Estimates for ideal, clean interfaces

Rb2HgO2(001) (I4/mmm) with a Pt(111) (Fm-3m) overlayer
functional: surrogate r²SCAN+rVV10
remark: this method failed a lab check: work of separation
interfacial work of separation: 0.47 J m-2

TiO2(110) (P4_2/mnm) with a Zr3AlN(010) (Cmcm) overlayer
functional: surrogate r²SCAN+rVV10
remark: this method failed a lab check: work of separation
interfacial work of separation: 3.68 J m-2

Hf5Ge3(0001) (P6_3/mcm) with an YB4(100) (P4/mbm) overlayer
functional: surrogate r²SCAN+rVV10
interfacial work of separation: 3.97 J m-2

ZrGe(001) (Pnma) with a Ti2GaC(0001) (P6_3/mmc) overlayer
functional: surrogate r²SCAN+rVV10
interfacial work of separation: 3.61 J m-2